Estimated by a model fitted to DFT

With ML-estimated r²SCAN+rVV10, we obtain for a film of δ-NbN(100) on zinc selenide (100) (remark: this method failed a lab check: work of separation) a work of separation per unit area of 0.86 J m-2.
With ML-estimated r²SCAN+rVV10, we obtain for a film of magnesium(0001) on Pd7Se4(110) a work of separation per unit area of 2.53 J m-2.
Calculations on I4/mcm Ta2Ni(211) on Pnma NiSi(111) with ML-estimated r²SCAN+rVV10 yield a work of separation per unit area of 4.86 J m-2.
Calculations on titanium aluminide (101) on top of rock salt-type barium oxide (110) with ML-estimated r²SCAN+rVV10 (remark: this method failed a lab check: a work of adhesion's change between two substrates) yield an interface separation energy of 1.52 J m-2.
Calculations on Pm-3m TbHg(110) on Pnma Ni2Ge(100) with ML-estimated r²SCAN+rVV10 yield a work of separation per unit area of 2.74 J m-2.
Calculations on P21/m TaSe3(10-1) on P63/mmc Ti2GaC(0001) with ML-estimated r²SCAN+rVV10 yield a work of separation per unit area of 2.75 J m-2.
Calculations on a film of SrP(10-10) on antimony selenide (100) with ML-estimated r²SCAN+rVV10 yield a work of separation per unit area of 0.79 J m-2.
With ML-estimated r²SCAN+rVV10, we obtain for sodium(110) on top of rock salt-type sodium fluoride (001) (remark: this method failed a lab check: a work of adhesion's change between two substrates) an interface separation energy of 0.22 J m-2.